Machine-learning estimates, not calculations

estimated r2SCAN+rVV10 gives the cubic La2Zr2O7(110)/rhombohedral UO2F2(0001) interface a work of separation of 0.43 J m⁻².
estimated r2SCAN+rVV10 predicts that the cubic GaN(110)/orthorhombic YScO3(001) interface has a work of separation of 2.43 J m⁻².
estimated r2SCAN+rVV10 gives the cubic VIr3(111)/cubic NbC(100) interface a work of separation of 3.21 J m⁻².
estimated r2SCAN+rVV10 gives P6222 NbSi2(10-10) on P4/nmm LaCuOSe(102) (remark: this method failed a lab check: work of separation) a work of separation of 1.7 J m⁻².